junction between In0.25Ga0.75As0.125Sb0.875 and In0.125Ga0.875As0.3125Sb0.6875, coherently strained to (001)-oriented GaSb
functional: ML-HSE06+SOC
remark: this method failed a lab check
valence-band offset (In0.25Ga0.75As0.125Sb0.875 minus In0.125Ga0.875As0.3125Sb0.6875): 0.07 eV

(ZnO)0.595(In2O3)0.266(SnO2)0.139 glass
functional: ML-r2SCAN
remark: a learned potential made the glass
static k value: 14.9

WP2 on AlN(0001)
functional: ML-r2SCAN with HSE06 band edges
remark: this method failed a lab check
n-type Schottky barrier: 2.31 eV

La3C6N11 (space group P4bm)
functional: ML-r2SCAN
remark: without LO-TO splitting
highest phonon wavenumber at q = 0 (without LO–TO splitting): 2315 1/cm

ZrGa2/GaAs(001) metal-semiconductor junction
functional: ML-r2SCAN with HSE06 band edges
remark: this method failed a lab check
n-type Schottky barrier: 0.51 eV

Al2Ca(SbN3)2 (space group C2/m)
functional: ML-r2SCAN+rVV10
hole effective mass: 1.04 mₑ

CaPtGa2O5 (space group Cm)
functional: ML-HSE06
ε_∞: 4.15

BaSn(AuO3)2 (space group R-3), (10-14) surface plane, from the bulk band edges
functional: ML-r2SCAN
ionization potential (IP): 6.48 eV

MoPdPt (space group Pmmm), (010) surface plane
functional: ML-r2SCAN
vacuum work function: 5.09 eV

LaIrAl (space group I4_1md)
functional: ML-r2SCAN
room-temperature resistivity: 81 μΩ-cm

rhodium (space group Fm-3m), As in dilute solid solution
functional: ML-r2SCAN
heat of solution with respect to the pure elemental solute: -0.21 eV

MgTaCo2 (space group Pmmm)
functional: ML-r2SCAN
predicted band gap E_g: 0.00 eV

TlAlF6 (space group Fm-3m), (111) surface plane
functional: ML-r2SCAN
surface energy σ: 0.70 J/m^2

Sc14Sn7Te6Pd12Pt7 (space group Pmc2_1)
functional: ML-r2SCAN+rVV10
bulk modulus B: 120 GPa

Zr(0001)–CaWO4(001) (scheelite structure) interface
functional: ML-r2SCAN+rVV10 with HSE06 band edges
n-type Schottky barrier: 1.03 eV

Ag (space group Fm-3m), dilute Al solute
functional: ML-r2SCAN
heat of solution with respect to the pure elemental solute: -0.16 eV